Estimates, from a fitted model

For each compound: ML-estimated fundamental band gap [eV]; ML-estimated thermal conductivity [W m⁻¹ K⁻¹]; ML-estimated Debye temperature θ_D [K]; ML-estimated highest zone-center phonon frequency [THz]
Pna2_1 ErBS3: 2.82 1.92 321 24.8
CsGa5Hg4Se12: 1.86 0.64 174 8.53
Ta2RuMgO8: 1.33 3.05 476 26.2
Zn2.2Cd0.8P2: 1.11 2.10 289 9.74
SrSc2O4: 5.49 4.48 582 20.1
MgSiAsP: 1.99 10.9 365 14.2
WZrLi2O6: 3.87 3.40 496 26.5
NaBr3(SO3)2: 4.01 1.15 180 36.5
P4K2O11: 7.54 2.08 375 39.2
CdSe0.9S0.1: 1.74 3.92 185 7.75
Cs2CeP2S7: 2.47 0.79 182 18.5
Sr8.007Ge2.043Bi7.799Sb0.15Se24: 0.71 0.456 192 6.60
P2_1/c Sr2Er0.25Nd0.75RuO6: 1.42 1.84 405 22.5
DyRbP4O12: 7.43 1.79 393 37.3
CuGa0.97In0.03S2: 2.41 5.2 348 11.1
Si0.9Sn0.1O2: 6.71 4.02 546 36.0